Surrogate-model predictions

According to ML-estimated r²SCAN+rVV10, rock salt-structured NbN (001) with a Mg (0001) overlayer (remark: this method has passed no lab check, and failed one on pairs that react) has a work of separation of 1.44 J/m².
At the ML-estimated r²SCAN+rVV10 level, the TbHg (100)/Nb3Si2 (111) interface shows a work of separation of 3.03 J/m².
At the ML-estimated r²SCAN+rVV10 level, the Al (110)/KDyS2 (10-14) interface (remark: this method failed a lab check: work of separation) shows a work of separation of 0.83 J/m².
According to ML-estimated r²SCAN+rVV10, the NbIr (101)/In6S7 (001) interface (remark: this method failed a lab check: work of separation) has a work of separation of 2.39 J/m².